Output of a DFT surrogate for real and hypothetical materials (not calculations)

* InxGa1−xP (x = 0.5)–Ge1−xSnx (x = 0.03125) heterointerface (substrate: InAs0.3125P0.6875(001)): ML-HSE06 with spin–orbit coupling (remark: this method failed a lab check) hole barrier from the first layer into the second -0.85 eV